Machine-learning estimates for known or invented materials (not simulated directly):

formula, method, remark, electron barrier [eV]
Mg2Er–Ge (001) interface, ML-r2SCAN with HSE06 band edges, this method failed a lab check; 4f levels left out, 0.26
VB–c-BN (110) interface, ML-r2SCAN with HSE06 band edges, this method failed a lab check, 3.12
HfSi2 on AlGaN2(000-1), ML-r2SCAN with HSE06 band edges, this method failed a lab check, 1.89
TaNi2Ga–F-terminated diamond (001) interface, ML-r2SCAN with HSE06 band edges, this method failed a lab check, 1.02
Zr3Si2–AlGaN2 (000-1) interface, ML-r2SCAN with HSE06 band edges, this method failed a lab check, 1.74
Pt2Si–GaP (001) interface, ML-r2SCAN with HSE06 band edges, this method failed a lab check, 1.33
HfGa3–Si (001) interface, ML-r2SCAN with HSE06 band edges, this method failed a lab check, 0.32
MnB on ZnO(10-10), ML-r2SCAN with HSE06 band edges, this method failed a lab check, -0.06
"VPd2–Si (001) interface, with In segregated at the interface", ML-r2SCAN with HSE06 band edges, this method failed a lab check, 0.62
ScCo–AlN (000-1) interface, ML-r2SCAN with HSE06 band edges, this method failed a lab check, 1.74
Hf2Au on 6H-SiC(000-1), ML-r2SCAN with HSE06 band edges, this method failed a lab check, 0.80
"WIr3 on Si(110), with segregated Er", ML-r2SCAN with HSE06 band edges, this method failed a lab check; 4f levels left out, 0.51
PtCoO2–Cd2SeTe (110) interface, ML-r2SCAN with HSE06 band edges, this method failed a lab check, 0.25
LaPb3–c-BN (110) interface, ML-r2SCAN with HSE06 band edges, this method failed a lab check, 2.33
Zr2Rh–AlGaN2 (000-1) interface, ML-r2SCAN with HSE06 band edges, this method failed a lab check, 1.60
Nb3Au–BAs (001) interface, ML-r2SCAN with HSE06 band edges, this method failed a lab check, 1.12
HfGa3 on Ga2AsP(001), ML-r2SCAN with HSE06 band edges, this method failed a lab check, 1.00
VCoSi on N-terminated diamond(110), ML-r2SCAN with HSE06 band edges, this method failed a lab check, 2.59
NbN–Ge (111) interface, ML-r2SCAN with HSE06 band edges, this method failed a lab check, 0.68
Co–AlN (000-1) interface, ML-r2SCAN with HSE06 band edges, this method failed a lab check, 3.04
ErAs–GaN (000-1) interface, ML-r2SCAN with HSE06 band edges, this method failed a lab check; 4f levels left out, 0.71
TiAl3–β-Ga2O3 (001) interface, ML-r2SCAN with HSE06 band edges, this method failed a lab check, -0.11
MgLa–β-Ga2O3 (010) interface, ML-r2SCAN with HSE06 band edges, this method failed a lab check, 0.03
Zr2Si on AlN(0001), ML-r2SCAN with HSE06 band edges, this method failed a lab check, 2.48